Predictions of a model fitted to DFT for known or invented materials (not first-principles results)

CdTiO3 (R-3c) | ML-r2SCAN meta-GGA | shear modulus G: 96 GPa